Estimated by a model fitted to DFT

formula  functional  remark  result
Ba2Nb5O9 (001)/AlGaAs2 (112) [zincblende (110)] interface  estimated r²SCAN+rVV10  this method failed a lab check: work of separation  work of separation (WoS) 0.9 J m⁻²
GaAs (110)/NaRhO2 (0001) interface  estimated r²SCAN+rVV10  -  work of separation (WoS) 0.58 J m⁻²
Im-3m Nb(100) on P4mm BaTiO3(100)  estimated r²SCAN+rVV10  this method failed a lab check: work of separation  work of separation (WoS) 2.93 J m⁻²
Pm-3m BaMoO3(111) on P63/mmc WS2(0001)  estimated r²SCAN+rVV10  this method failed a lab check: work of separation  work of separation (WoS) 2.08 J m⁻²
Nb (111)/CuBSe2 (101) interface  estimated r²SCAN+rVV10  this method failed a lab check: work of separation  work of separation (WoS) 3 J m⁻²
Al (110)/VB2 (10-12) interface  estimated r²SCAN+rVV10  -  work of separation (WoS) 3.14 J m⁻²
MnGa (001)/NbRuSb (100) interface  estimated r²SCAN+rVV10  this method failed a lab check: work of separation  work of separation (WoS) 3.02 J m⁻²
SiTe2 (10-10)/WSe2 (0001) interface  estimated r²SCAN+rVV10  this method failed a lab check: work of separation  work of separation (WoS) 0.16 J m⁻²
Ti2InN (0001)/NaHoS2 (10-14) interface  estimated r²SCAN+rVV10  this method failed a lab check: work of separation  work of separation (WoS) 1.88 J m⁻²
IrSi (101)/Ga (001) interface  estimated r²SCAN+rVV10  -  work of separation (WoS) 2.12 J m⁻²
Pm-3m YAg(110) on Pbcn BiVO4(010)  estimated r²SCAN+rVV10  this method failed a lab check: work of separation  work of separation (WoS) 2.35 J m⁻²
P-3m1 Sc2C(0001) on F-43m AlSb(111)B  estimated r²SCAN+rVV10  this method failed a lab check: work of separation  work of separation (WoS) 2.38 J m⁻²
Zn (0001)/Al (111) interface  estimated r²SCAN+rVV10  -  work of separation (WoS) 1.42 J m⁻²
Nb3Se4 (10-10)/Cu2SnTe3 (010) interface  estimated r²SCAN+rVV10  -  work of separation (WoS) 0.93 J m⁻²
RhTe (10-10)/CdSnP2 (100) interface  estimated r²SCAN+rVV10  this method failed a lab check: work of separation  work of separation (WoS) 1.14 J m⁻²
BAs (100)/CdO (100) interface  estimated r²SCAN+rVV10  -  work of separation (WoS) 2.64 J m⁻²
Fd-3m LaPt2(111) on Amm2 BaTiO3(100)  estimated r²SCAN+rVV10  this method failed a lab check: work of separation  work of separation (WoS) 2.54 J m⁻²
tetragonal ZrO2 (101)/MgRh2O4 (111) interface  estimated r²SCAN+rVV10  -  work of separation (WoS) 1.44 J m⁻²
PdCoO2 (01-15)/bcc W (100) interface  estimated r²SCAN+rVV10  -  work of separation (WoS) 4.45 J m⁻²
P63/mmc ScTe(10-13) on P-3m1 Li2CeP2(0001)  estimated r²SCAN+rVV10  this method failed a lab check: work of separation  work of separation (WoS) 1.22 J m⁻²
NbO (110)/CuCl (110) interface  estimated r²SCAN+rVV10  this method failed a lab check: work of separation  work of separation (WoS) 1.22 J m⁻²
CdSiAs2 (110)/LaSeF (10-12) interface  estimated r²SCAN+rVV10  -  work of separation (WoS) 0.86 J m⁻²
Pm-3m SrMg(110) on P42/mnm TiO2(110)  estimated r²SCAN+rVV10  this method failed a lab check: work of separation  work of separation (WoS) 1.97 J m⁻²
KZnF3 (110)/KPrS2 (10-14) interface  estimated r²SCAN+rVV10  -  work of separation (WoS) 0.65 J m⁻²
Fm-3m KCl(110) on Fd-3m Ca2Nb2O7(110)  estimated r²SCAN+rVV10  -  work of separation (WoS) 0.43 J m⁻²
Hf5Te4 (110)/RuO2 (100) interface  estimated r²SCAN+rVV10  -  work of separation (WoS) 2.53 J m⁻²
Ti (0001) coating on YAlO3 (100)  estimated r²SCAN+rVV10  this method failed a lab check: a work of adhesion's change between two substrates  interfacial cleavage energy 2.5 J m⁻²
Fm-3m Ir(100) on Pnma SrRuO3(100)  estimated r²SCAN+rVV10  -  work of separation (WoS) 2.71 J m⁻²
Pd3Sn (100)/MnSb (10-10) interface  estimated r²SCAN+rVV10  -  work of separation (WoS) 2.62 J m⁻²
Zr5Al3C (0001)/MnPd (110) interface  estimated r²SCAN+rVV10  -  work of separation (WoS) 3.42 J m⁻²
YPd3 (111)/TiS2 (0001) interface  estimated r²SCAN+rVV10  this method failed a lab check: work of separation  work of separation (WoS) 2.01 J m⁻²
Cr3C (001)/bcc W (100) interface  estimated r²SCAN+rVV10  -  work of separation (WoS) 6.02 J m⁻²